Neural-network predictions for materials that may not exist (not simulated directly):

1. Zn3InFeO6 (R3m): ML-r2SCAN strongest IR peak position 335 cm⁻¹
2. Y2NiF8 (P2_1/c): ML-r2SCAN+U shifted to the HSE06 gap index of refraction at 589 nm 1.52
3. Hf3MnAu8 (R3m): ML-r2SCAN transport spin polarization Pt -8 %
4. Cs2NaAlCl6 (P-1): ML-r2SCAN shifted to the HSE06 gap photon energy at which the direct absorption coefficient reaches 1 μm⁻¹ 6.58 eV